## YTi2Ir3 in P4/mmm
ML-r²SCAN results
ε″ (interband, 2 eV): 28